Approximate values from a learned model for real and hypothetical materials (not simulated directly).

| Crystal | Functional | Remark | Electron barrier [eV] |
|---|---|---|---|
| δ-Ni2Si(100)/MgGa2C2(0001) [P-3m1] interface | ML-r2SCAN+rVV10 with HSE06 band edges | this method failed a lab check | 1.27 |
| monoclinic Pt5Se4(001)/γ-Sr2GeSe4(010) interface, lattice match 2 | ML-r2SCAN+rVV10 with HSE06 band edges | this method failed a lab check | 1.65 |
| hexagonal Ti3Se4(10-10)/PbTe2S4(001) [Pnma] interface, lattice match 2 | ML-r2SCAN+rVV10 with HSE06 band edges | this method failed a lab check | 0.36 |
| tetragonal NbP(001)/tetragonal ZnGa2Se4(100) interface | ML-r2SCAN+rVV10 with HSE06 band edges | this method failed a lab check | 1.43 |